Estimates, from a fitted model

For each compound: ML-estimated elastic constant c13 [GPa]; ML-estimated atomic volume Ω [Å³]; ML-estimated linear thermal expansion coefficient [10⁻⁶ K⁻¹]
Dy4Ta3Fe3Te3S24 = 20.8 22.5 10.6
SiB2Rh5 = 213 11.69 10.3
Zn0.59Cd0.41S = 49.2 21.8 6.1
F2 = 2.73 15.15 44.1
ZnWF6 = 29.2 13.52 15.9
YZr9Pd4C10 = 109 14.07 8.1
Rb3Re6AgSe3O26 = 16.8 16.77 23.6